Rough figures, taken from calculations and perturbed at random

Q: What does approximate HSE give for S on O's site next to a vacancy of O in monoclinic HfO2 (P21/c) (remark: a level of S_O–v_O may be missing)?
A: The (0/+) donor level below the conduction band is 1.21 eV.